# Machine-learning estimates for possibly hypothetical materials (not simulated directly)

[ML-DFT-r2SCAN] Sn2Sr4Sb2O13 (C2221), temperature: 300: isotropic average of the lattice thermal conductivity tensor at 300 K without isotopic disorder (phonon Boltzmann equation, r2SCAN meta-GGA) = 1.92 W m⁻¹ K⁻¹
[ML-DFT-r2SCAN] ordered Mg0.5Zn0.5Se (Pmc21): isotropic average of the lattice thermal conductivity tensor at 300 K without isotopic disorder (phonon Boltzmann equation, r2SCAN meta-GGA) = 12.4 W m⁻¹ K⁻¹
[ML-DFT-r2SCAN] Hg3Cu3ScS6 (R3m), temperature: 300: isotropic average of the lattice thermal conductivity tensor at 300 K without isotopic disorder (phonon Boltzmann equation, r2SCAN meta-GGA) = 0.72 W m⁻¹ K⁻¹
[ML-DFT-r2SCAN] In7Y8SbO24 (P-1), temp. 300 K: monoisotopic lattice thermal conductivity = 3.21 W m⁻¹ K⁻¹
[ML-DFT-r2SCAN] Mo2BaO6 (P212121): isotropic average of the lattice thermal conductivity tensor at 300 K without isotopic disorder (phonon Boltzmann equation, r2SCAN meta-GGA) = 2.47 W m⁻¹ K⁻¹
[ML-DFT-r2SCAN] Mg5SrP4 (P-3m1), temp. 300 K: monoisotopic lattice thermal conductivity = 2.51 W m⁻¹ K⁻¹
[ML-r2SCAN+rVV10] Bi2GeS5 (C2/m), temp. 300 K: monoisotopic lattice thermal conductivity = 1.03 W m⁻¹ K⁻¹
[ML-r2SCAN+rVV10] ThLa2Se5 (Pnma), temp. 300 K: monoisotopic lattice thermal conductivity = 1.63 W m⁻¹ K⁻¹
[ML-DFT-r2SCAN] TaSnInO6 (P42nm), temperature: 300: isotropic average of the lattice thermal conductivity tensor at 300 K without isotopic disorder (phonon Boltzmann equation, r2SCAN meta-GGA) = 17.6 W m⁻¹ K⁻¹
[ML-r2SCAN+rVV10] MgSbS (P21/c): isotropic average of the lattice thermal conductivity tensor at 300 K without isotopic disorder (phonon Boltzmann equation, r2SCAN meta-GGA) = 4.0 W m⁻¹ K⁻¹
[ML-DFT-r2SCAN] Sc3S2F5 (Pnma), at 300 K: monoisotopic lattice thermal conductivity = 3.3 W m⁻¹ K⁻¹
[ML-r2SCAN+rVV10] Y4As2S3 (P-1), temp. 300 K: monoisotopic lattice thermal conductivity = 7.0 W m⁻¹ K⁻¹
[ML-DFT-r2SCAN] NiNbPrBO8 (P-1), temp. 300 K: monoisotopic lattice thermal conductivity = 3.10 W m⁻¹ K⁻¹
[ML-DFT-r2SCAN] Ag3Rb3As2 (P21/m): isotropic average of the lattice thermal conductivity tensor at 300 K without isotopic disorder (phonon Boltzmann equation, r2SCAN meta-GGA) = 0.64 W m⁻¹ K⁻¹
[ML-r2SCAN+rVV10] MgAl2S4 (R-3m), at 300 K: monoisotopic lattice thermal conductivity = 18.9 W m⁻¹ K⁻¹
[ML-DFT-r2SCAN] CuAgB2Te4 (I-4), temperature: 300: isotropic average of the lattice thermal conductivity tensor at 300 K without isotopic disorder (phonon Boltzmann equation, r2SCAN meta-GGA) = 3.18 W m⁻¹ K⁻¹
[ML-DFT-r2SCAN] LiGeSeS (P21), at 300 K: monoisotopic lattice thermal conductivity = 2.49 W m⁻¹ K⁻¹
[ML-r2SCAN+rVV10] GaGeS3 (P-31m), temp. 300 K: monoisotopic lattice thermal conductivity = 3.5 W m⁻¹ K⁻¹
[ML-r2SCAN+rVV10] Sm2RbCs3Te7 (Cmc21), temp. 300 K: monoisotopic lattice thermal conductivity = 0.45 W m⁻¹ K⁻¹
[ML-r2SCAN+U] Ra4ScGaO6F2 (P-1), at 300 K: monoisotopic lattice thermal conductivity = 1.25 W m⁻¹ K⁻¹
[ML-DFT-r2SCAN] BeLu2S4 (Pnma): isotropic average of the lattice thermal conductivity tensor at 300 K without isotopic disorder (phonon Boltzmann equation, r2SCAN meta-GGA) = 4.8 W m⁻¹ K⁻¹
[ML-DFT-r2SCAN] Al3GaBa2S8 (Pm), temp. 300 K: monoisotopic lattice thermal conductivity = 0.88 W m⁻¹ K⁻¹
[ML-DFT-r2SCAN] ZrSm2S4Se (Pbcm), temp. 300 K: monoisotopic lattice thermal conductivity = 2.20 W m⁻¹ K⁻¹
[ML-DFT-r2SCAN] Ga4In4Cs2Te19 (P-4), temperature: 300: isotropic average of the lattice thermal conductivity tensor at 300 K without isotopic disorder (phonon Boltzmann equation, r2SCAN meta-GGA) = 0.43 W m⁻¹ K⁻¹
[ML-DFT-r2SCAN] Ti3K3As2PO15 (P21/c), temp. 300 K: monoisotopic lattice thermal conductivity = 1.27 W m⁻¹ K⁻¹
[ML-r2SCAN+rVV10] In2Mg2Se5 (P-3m1): isotropic average of the lattice thermal conductivity tensor at 300 K without isotopic disorder (phonon Boltzmann equation, r2SCAN meta-GGA) = 3.4 W m⁻¹ K⁻¹
[ML-r2SCAN+rVV10] ordered FeS0.25Se0.75 (Amm2), temp. 300 K: monoisotopic lattice thermal conductivity = 7.1 W m⁻¹ K⁻¹
[ML-DFT-r2SCAN] Cr2CaS4 (P2/m), temp. 300 K: monoisotopic lattice thermal conductivity = 10.1 W m⁻¹ K⁻¹
[ML-r2SCAN+rVV10] Be2HgTe3 (C2), temperature: 300: isotropic average of the lattice thermal conductivity tensor at 300 K without isotopic disorder (phonon Boltzmann equation, r2SCAN meta-GGA) = 3.09 W m⁻¹ K⁻¹
[ML-r2SCAN+U] CuBe4MnBaO7 (P6/mmm), temp. 300 K: monoisotopic lattice thermal conductivity = 10.7 W m⁻¹ K⁻¹
[ML-r2SCAN+rVV10] Mn2Ga2S5 (P-3m1), at 300 K: monoisotopic lattice thermal conductivity = 5.3 W m⁻¹ K⁻¹
[ML-DFT-r2SCAN] MgLi2GeO4 (Pc), temp. 300 K: monoisotopic lattice thermal conductivity = 16.7 W m⁻¹ K⁻¹